# Estimates from a network trained on simulations for possibly hypothetical materials

| Compound | Symmetry | Functional | Long-wavelength birefringence |
|---|---|---|---|
| Ba4ZrN4 | P-1 | ML-r2SCAN shifted to the HSE06 gap | 0.079 |
| Na2Mn9Se6S8 | P2_12_12_1, no. 19 | ML-r2SCAN+rVV10 shifted to the HSE06 gap | 0.33 |